compound, symmetry, theory, static dielectric constant
cubic Ra2TiSnO6, Fm-3m, ML-r2SCAN, 33.0
triclinic Mg4NbHgBiO9, P-1, ML-r2SCAN, 22.9
rhombohedral Zn13Ga2O16, R-3m, "ML-r²SCAN+U, with HSE06's ε∞", 17.2
monoclinic HfTi2O6, C2/c, ML-r2SCAN, 29.2